Estimates, from a fitted model

# ML-estimated point of fusion [kelvin]; ML-estimated bulk modulus [GPa]; ML-estimated energy of formation [eV per atom]
Nb₆Cs₈O₁₉ = 1251 34 -2.65
PdBr = 759 32 -0.36
Co₃Cr = 1611 200 0.04
Ge₂H₂O₃ = 503 18 -1.19
Ag₃K₂C₇S₃N₉ = 471 13 0.13
AsIr₂ = 1836 250 -0.15
MgPt = 1973 130 -0.80
Sr₃Rb₂S₄ = 1638 34 -2.01
P3AuN3Cl9 = 346 9 -0.56
thallic sulfide = 663 24 -0.24
BeTe₄Rh = 1195 49 -0.35
KSbCO₂Cl₃ = 546 14 -1.34
Sr₂B₅IO₉ = 1366 60 -2.80
NdCs₃F₆ = 1178 28 -3.49
Ge₀.₈₉Sn₀.₁₁O₂ = 1365 150 -1.94
cubic Zn₂₂Te [Fd3̄m] = 888 75 -0.11